Estimates for ideal, clean interfaces

| Compound | Method | Work of separation per unit area [J m-2] |
|---|---|---|
| WSe2(0001)/cubic GaN(110) | surrogate r2SCAN+rVV10 | 0.41 |